Machine-learning estimates, not calculations

## TiAl(101) [P4/mmm] on PbS(100) [Fm-3m]
ML-estimated r2SCAN+rVV10 results
remark: this method failed a lab check: work of separation
work of separation: 2.05 J m-2

## ZnIn₂Se₄(001) [I-4] on RuAs₂(010) [Pnnm]
ML-estimated r2SCAN+rVV10 results
work of separation: 0.93 J m-2